Neither calculated nor measured, every value below is a machine-learned model's estimate of what the named method would find. Some random noise has been added.

Estimated r2SCAN | the Lu/Si(110) interface with a single B atom replacing Si (remark: an idealized interface) | interfacial segregation energy (energy at the preferred interface site, taking the semiconductor interior as zero) | -0.3 eV
If you need the dopant segregation energy for one C atom in place of a host Ge atom located at the Ge(001)/NiGe boundary (remark: an idealized interface), estimated r2SCAN gives -0.4 eV.
For the solute segregation energy (energy with the dopant at its preferred interface site less that with it in the semiconductor) for substitutional Sn on the Si site at an interface site in the Cd/Si(110) stack (remark: an idealized interface), the estimated r2SCAN value is -0.17 eV.
For the segregation energy of the Se_Si substitutional defect sitting between the Ir2Si (Co2Si type) film and the Si(110) surface (remark: an idealized interface), estimated r2SCAN yields about -1.76 eV.
Here the segregation energy per dopant atom for a single Ni interstitial at the junction of SrSi and Ge(001) (remark: an idealized interface) is given by estimated r2SCAN as about -2.0 eV.
The short answer is that the estimated r2SCAN dopant segregation energy (best interface site relative to the semiconductor interior, negative if the interface is preferred) for a substitutional Bi atom at the interface of Ge(001) with an overlayer of Mo3Ge (remark: an idealized interface) is about -1.6 eV.
For one Fe atom in an interstitial position at the interface that Si(110) forms with Ta (remark: an idealized interface), the dopant segregation energy expected from estimated r2SCAN is -3.1 eV.
Density functional theory with estimated r2SCAN puts the bulk-to-interface segregation energy for an interface between Li (bcc) and SiGe(001) containing a single Fe interstitial (remark: an idealized interface) at -1.5 eV.
The estimated r2SCAN number for the segregation energy (final minus initial energy as the dopant leaves the semiconductor interior for the best interface site) of the P-on-Ge substitution located at the Ge(001)/Er5Si3 (Mn5Si3 type) boundary (remark: an idealized interface) is -2.2 eV.
Estimated r2SCAN puts the dopant segregation energy (best interface site relative to the semiconductor interior, negative if the interface is preferred) for one Al atom in place of a host Si atom at the interface that Si(001) forms with Eu (bcc) (remark: an idealized interface) at about -1.14 eV.
Property: interfacial segregation energy; system: an interstitial Cr atom in the interfacial region of Au/Ge(111) (remark: an idealized interface); estimated r2SCAN value: -1.4 eV.
Method: estimated r2SCAN; property: dopant segregation energy (positive if the dopant prefers the semiconductor interior to every interface site); structure: Bi on the Si sublattice at the interface that Si(110) forms with Sn (white tin) (remark: an idealized interface); value: about -1.4 eV.
